PbGe15O32 [C2] / ML-DFT-HSE06 / estimated band gap 3.45 eV
ZnRb<sub>4</sub>O<sub>3</sub> [C2, monoclinic] / ML-DFT-HSE06 / estimated band gap 2.72 eV
Au3InS4 [P4/mmm] / ML-DFT-HSE06 / estimated band gap 0.00 eV
SnAl<sub>2</sub>ZnN<sub>4</sub> [Pmn2<sub>1</sub>, orthorhombic] / ML-DFT-HSE06 / estimated band gap 3.13 eV
Cs5Sn2AuSeSO6 [P-3] / ML-DFT-HSE06 / estimated band gap 2.73 eV
BiSc2F3 [P63/mmc] / ML-DFT-HSE06 / estimated band gap 0.00 eV
AuPtLaSi<sub>2</sub> [P4/nmm, tetragonal] / ML-DFT-HSE06 / estimated band gap 0.00 eV
SiAsSe [P-1, triclinic] / ML-DFT-HSE06 / estimated band gap 1.97 eV
YSr<sub>2</sub>Sb<sub>3</sub>O<sub>11</sub> [Pn-3, cubic] / ML-DFT-HSE06 / estimated band gap 3.89 eV
BiBa<sub>4</sub>S<sub>2</sub> [Cmcm, orthorhombic] / ML-DFT-HSE06 / estimated band gap 0.00 eV
Cs<sub>4</sub>Mo<sub>2</sub>O<sub>9</sub> [Cm, monoclinic] / ML-DFT-HSE06 / estimated band gap 4.41 eV
Ba2Sc2Sn3Se9S2 [P-1] / ML-DFT-HSE06 / estimated band gap 1.69 eV